According to ML-r²SCAN+rVV10 and r²SCAN, AlPSe3O (P1, #1) has an average ħω_LO of 45.2 meV.
At the ML-r2SCAN level, Cs3PO4 (Pnma) shows an average ħω_LO of 30.0 meV.
According to ML-r²SCAN+rVV10 and r²SCAN, Bi2In3AsSe9 (R3m, #160) has an average ħω_LO of 18.3 meV.
According to ML-r²SCAN+rVV10 and r²SCAN, Ge8Te7S (P-1) has an average ħω_LO of 19.8 meV.
According to ML-r2SCAN, MgAs2 (P21/c) has an average ħω_LO of 30.4 meV.
According to ML-r²SCAN+rVV10 and r²SCAN, Ag2BGaTe4 (I-4, #82) has an average ħω_LO of 22.8 meV.
At the ML-r²SCAN+rVV10 and r²SCAN level, GeSe (Pnma) shows an average ħω_LO of 26.2 meV.
At the ML-r²SCAN+rVV10 and r²SCAN level, GaPF3S (P1, #1) shows an average ħω_LO of 38.8 meV.
According to ML-r2SCAN, RbLuO2 (P-31c, #163) has an average ħω_LO of 57.4 meV.
At the ML-r2SCAN level, ScBa2SbO6 (Fm-3m, #225) shows an average ħω_LO of 67.3 meV.
According to ML-r2SCAN, BaFe2O4 (P6322) has an average ħω_LO of 40.0 meV.
At the ML-r2SCAN level, CdSi2 (P43212) shows an average ħω_LO of 19.6 meV.
At the ML-r2SCAN level, Nb2Cs2PN3O16 (P-1, #2) shows an average ħω_LO of 40.6 meV.
At the ML-r2SCAN level, NaSbB2O6 (P21/c, #14) shows an average ħω_LO of 65.9 meV.
According to ML-r2SCAN, LiMgAlF6 (P321) has an average ħω_LO of 74.0 meV.
At the ML-r²SCAN+rVV10 and r²SCAN level, In2ZnSc7Si7S25 (P-31m, #162) shows an average ħω_LO of 33.7 meV.
According to ML-r²SCAN+rVV10 and r²SCAN, Bi2S3 (R3m, #160) has an average ħω_LO of 27.8 meV.
At the ML-r2SCAN level, Ga4SiO8 (C2/m, #12) shows an average ħω_LO of 77.4 meV.
At the ML-r2SCAN level, Ca5Au2O8 (I4/mmm) shows an average ħω_LO of 51.1 meV.
According to ML-r2SCAN, CdBeS2 (Imm2) has an average ħω_LO of 45.2 meV.
At the ML-r2SCAN level, WBe4O7 (F-43m, #216) shows an average ħω_LO of 106.8 meV.
At the ML-r2SCAN level, Sn2Zn2As3P (P2221, #17) shows an average ħω_LO of 31.8 meV.
According to ML-r²SCAN+rVV10 and r²SCAN, Zr2GePtS4O4 (Cmc21, #36) has an average ħω_LO of 50.3 meV.
At the ML-r2SCAN level, TaNaSe2 (P63/mmc, #194) shows an average ħω_LO of 22.6 meV.
At the ML-r2SCAN level, Sr4Se3SO16 (P-1, #2) shows an average ħω_LO of 39.2 meV.
According to ML-r2SCAN, NbCsAs2P2O13 (C2/m, #12) has an average ħω_LO of 64.6 meV.
At the ML-r2SCAN level, Hf2Al2BaO8 (I-43m, #217) shows an average ħω_LO of 53.7 meV.
According to ML-r2SCAN, Y2Bi2O7 (Cm) has an average ħω_LO of 51.6 meV.
At the ML-r2SCAN level, ZnCaBaO3 (Cmcm, #63) shows an average ħω_LO of 51.3 meV.
According to ML-r2SCAN, PaYGe2O8 (I-4m2, #119) has an average ħω_LO of 67.0 meV.
According to ML-r2SCAN, BiMgAsO5 (P21/c) has an average ħω_LO of 53.5 meV.
According to ML-r²SCAN+rVV10 and r²SCAN, ordered BeSe0.5S0.5 (P3m1, #156) has an average ħω_LO of 76.1 meV.